Machine-learning estimates, not calculations

A nearest-neighbor pair of an O vacancy and a B_Hf substitution in HfO2 (Pca21) was studied in ML-HSE06 (remark: shallow levels aren't counted), where its energy of the -4/-5 transition above the valence band top equals 5.69 eV.